The numbers that follow are not calculations or measurements: all are machine-learned estimates of what the specified method would give. Some random noise has been added.

The ML-HSE06 result for the binding energy (drop in energy from two distant neutral defects to one neutral pair) of Ag occupying one Zn site and the Ga vacancy in adjacent positions in the InGaZnO4 lattice is 0.95 eV.
ML-r2SCAN | the Ru/Ge(110) heterointerface hosting the Ti_i defect (remark: an idealized interface) | segregation energy (energy change on moving the dopant from inside the semiconductor to its most stable interface site) | -3.0 eV
Estimated interfacial segregation energy for P on the Ge sublattice in the interfacial region of Bi (arsenic type)/Ge(001) (remark: an idealized interface) (ML-r2SCAN): -1.0 eV.
For a system consisting of germanium with an interstitial Mo atom sitting right next to Ti substituting for Ge, the ML-HSE06 pair dissociation energy (energy needed to split the neutral pair into isolated neutral defects) is 1.67 eV.
The ML-HSE06 prediction for the neutral-pair binding energy (positive when the pair is more stable than its separate neutral parts) of a single Na interstitial paired with the B interstitial at nearest-neighbour distance in SiGe, ordered as zinc blende (the real alloy is random) is 1.54 eV.
The ML-r2SCAN number for the segregation energy (dopant energy at the best interface site minus that inside the semiconductor) of the Fe interstitial at the SiGe(001) face beneath a layer of Mo2C (remark: an idealized interface) is about -2.4 eV.
Note that the ML-HSE06 pair binding strength (energy by which the neutral pair lies below its separate neutral constituents) for germanium with an extra Fe atom between lattice sites sitting right next to an extra Au atom between lattice sites is 0.90 eV.
What does ML-HSE06 give for the pair binding energy (energy of the isolated neutral defects minus that of the neutral pair) of the nearest-neighbour configuration of H on the O sublattice and one vanadium atom in an interstitial position in SiO2 (P3221)? about 2.04 eV.
ML-HSE06 | a complex of substitutional Ga on the Ge site and O at a site normally held by Si at nearest-neighbour separation in SiGe, ordered as zinc blende (the real alloy is random) (remark: all defects neutral) | defect-pair binding energy | 1.4 eV
The ML-HSE06 binding energy (separated minus paired, all defects neutral) for the 1NN complex of an interstitial Ni atom with Te substituting for As in zinc-blende AlAs is 0.3 eV.
The impurity-modified work of separation obtained with ML-r2SCAN for Sn(100) on ε-TaN-type TaN(10-11) with Cr impurities at 1.4e15 cm⁻² between them (remark: not checked against measurements) is about 3.05 J/m².
At the ML-HSE06 level, the defect-pair binding energy for Mn occupying one Ge site adjacent to S at an interstitial site in germanium (remark: all defects neutral) is about 1.34 eV.
